# Values estimated by a neural network for materials that may not exist

Q: What does ML-r²SCAN+rVV10 give for the (12-30) face of C11H15N5O2 in #176 (from the bulk band edges)?
A: The ionisation energy is 5.7 eV.

Task: estimate the ML-r²SCAN+rVV10 result for the (110) face of KInS2 (potassium indium sulfide) in #140 (from the bulk band edges).
Answer: ionisation energy 3.9 eV